These calculated values have been blurred a little, so none is exact

approximate HSE06 hybrid DFT gives migration of the N(Si)–Va(Si) pair in 4H-carborundum (+1 charge state) (remark: In r2SCAN a form with the empty site further from the guest, or the host further rearranged, lies up to 0.9 eV below the lowest compact form; In r2SCAN the search met a form with two or more host atoms on other elements' sites, 7.3 eV under the path's top; The program warned of excitonic_instability at the lowest form or on the highest hop, so an electronic state may not be the lowest; At the highest saddle the closed shell isn't the lowest electronic state) a migration barrier (within the (0 0 1) plane) of 7.57 eV.

approximate HSE06 hybrid DFT gives Te(P) in gallium monophosphide (remark: the host may rearrange around Te_P(-1); at or just beyond a band edge in HSE06) a transition level above valence band (+1/-1) of 2.18 eV.

approximate HSE06 hybrid DFT predicts that a nearest-neighbor O(N)–Va(N) pair in beta-trisilicon tetranitride has a binding energy (positive if they attract) (O_N(+1) + v_N(-1) → O_N–v_N(0)) of 1.96 eV.

approximate HSE06 hybrid DFT gives a nearest-neighbor C(O)–Fe(Ga) pair in β-gallium sesquioxide [C2/m, No. 12] a binding energy (positive if they attract) (C_O(+1) + Fe_Ga(0) → C_O–Fe_Ga(+1)) of 0.59 eV.

approximate HSE06 hybrid DFT gives a nearest-neighbor Be(Ga)–Mg(Ga) pair in gallium mononitride a transition level above valence band (-1/-2) of 1.21 eV.

approximate r2SCAN meta-GGA predicts that diffusion of interstitial Ga in zircon-type hafnium(IV) silicate (+3 charge state) has a migration barrier (along [0 0 1]) of 0.4 eV.

approximate HSE06 hybrid DFT gives a nearest-neighbor Sr(Hf)–Ti(Hf) pair in polar orthorhombic hafnium(IV) oxide [Pca2₁, No. 29] a transition level below conduction band (-2/-3) of 1.83 eV.

approximate HSE06 hybrid DFT gives a nearest-neighbor Ge(Al)–Va(O) pair in corundum (aluminum(III) oxide) (remark: Ge_Al–v_O can rearrange into a lower defect) a transition level above valence band (-1/-2) of 7.07 eV.

approximate r2SCAN meta-GGA predicts that diffusion of interstitial Ag in wurtzite beryllium monoxide (+1 charge state) (remark: In r2SCAN a form with the displaced host atom further from the guest, or the host further rearranged, lies up to 0.2 eV below the lowest compact form) has a migration barrier (within the (0 0 1) plane) of 1 eV.

approximate HSE06 hybrid DFT gives a nearest-neighbor Si(La)–Zr(La) pair in A-type lanthanum sesquioxide (remark: the host may rearrange around Si_La–Zr_La(-2)) a binding energy (positive if they attract) (Si_La(-1) + Zr_La(-1) → Si_La–Zr_La(-2)) of 0.4 eV.

approximate HSE06 hybrid DFT gives a nearest-neighbor Hf(Si)–Va(Si) pair in α-quartz silicon(IV) oxide (remark: a lower state of Hf_Si–v_Si(+1) may be missing; Hf_Si–v_Si can rearrange into a lower defect) a transition level above valence band (+1/0) of 0.43 eV.

approximate HSE06 hybrid DFT predicts that a nearest-neighbor Ga(In)–Si(In) pair in bixbyite diindium trioxide [Ia-3, No. 206] has a binding energy (positive if they attract) (between neutral defects) of 0.63 eV.

approximate HSE06 hybrid DFT gives Sn on Ge's site next to a vacancy of Ge in diamond-cubic Ge [Fd-3m] a binding energy (positive if they attract) (Fermi level at mid-gap) of 0.82 eV.

approximate r2SCAN meta-GGA gives Sc migration by the vacancy mechanism in AlN [P63mc] (wurtzite, on Al's site, paired with a vacancy of Al, charge -3) a migration barrier (within the (0 0 1) plane) of 2.36 eV.

approximate HSE06 hybrid DFT gives a nearest-neighbor Cl(S)–Mo(W) pair in 2H-tungsten(IV) sulfide (remark: at or just beyond a band edge in HSE06) a transition level above valence band (0/-1) of 1.24 eV.

approximate HSE06 hybrid DFT gives Al on Zn's site next to In on Zn's site in zinc-blende ZnSe [F-43m] a binding energy (positive if they attract) (Fermi level at the valence band's top) of -0.52 eV.